# Output of a DFT surrogate for real and hypothetical materials

Q: What does ML-r2SCAN+rVV10 give for a-Ga0.5Sn0.26In0.15Sr0.09O1.585 (remark: a learned potential made the glass)?
A: The E-modulus is 112 GPa.

Q: What does ML-r²SCAN give for a-Al9B8Co18Fe65 (remark: a learned potential made the glass; the modulus is about 15% above a fully relaxed glass's)?
A: The E-modulus is 151 GPa.